melt-quenched amorphous Ge24As14Te62 by an ML model of a learned potential => mass density 5.27 g/cc
melt-quenched amorphous 72.6SiO2·24.2Sc2O3·3.2Y2O3 by an ML model of a learned potential => mass density 2.90 g/cc
melt-quenched amorphous Ge20As24Te45Se11 by an ML model of a learned potential => mass density 5.02 g/cc
melt-quenched amorphous 64.9SiO2·29.1La2O3·6.1Ta2O5 by an ML model of a learned potential => mass density 4.74 g/cc